| compound | symmetry | method | shear modulus of elasticity [GPa] |
|---|---|---|---|
| CaMoH3Rh9 | Pm-3m | ML-r2SCAN meta-GGA | 116 |
| V2Se | C2/m | ML-r2SCAN+rVV10 | 62 |
| Ge2In6Pd | P-62m | ML-r2SCAN meta-GGA | 12.9 |
| Ga9Mg2Y | P4/mmm | ML-r2SCAN meta-GGA | 19.7 |
| B4Mn3O12Y | Pm | ML-r2SCAN+U | 62 |
| CsFO2Sn | P2_1 | ML-r2SCAN+rVV10 | 19.9 |
| Fr2S2O7 | P-1 | ML-r2SCAN meta-GGA | 7.3 |
| Co8La7O12SrTe8 | I4/mmm | ML-r2SCAN meta-GGA | 36.8 |
| Ba16Mn3O20 | Immm | ML-r2SCAN meta-GGA | 39.7 |
| PbIrF6 | R-3 | ML-r2SCAN meta-GGA | 13.6 |
| O2Pd | R-3m | ML-r2SCAN+rVV10 | 45.0 |
| Ba3Cr2O9Zr | C2 | ML-r2SCAN+U | 96 |
| Fe4S3Te3 | F-43m | ML-r2SCAN meta-GGA | 14.5 |
| NbO6ScZn2 | R3 | ML-r2SCAN+U | 72 |
| Fe7S | Fm-3m | ML-r2SCAN+rVV10 | 62 |
| Ca6AsP2N | P21/c | ML-r2SCAN meta-GGA | 29.4 |
| Ir3Si | Pnma | ML-r2SCAN meta-GGA | 109 |
| WPd3Ge2 | P4/mmm | ML-r2SCAN meta-GGA | 57 |
| Ga2Nb2Se9Y8 | P4/mmm | ML-r2SCAN meta-GGA | 46.6 |
| C3Hf8N | R-3m | ML-r2SCAN+rVV10 | 75 |
| C11Ga6Hf2Nb7TiV9 | P3m1 | ML-r2SCAN meta-GGA | 134 |
| LaSc2Cu | Cmcm | ML-r2SCAN meta-GGA | 20.9 |
| CaCu3Tc4O12 | Im-3 | ML-r2SCAN+U | 99 |
| InS4ScTiZr | Pmmm | ML-r2SCAN+rVV10 | 40.7 |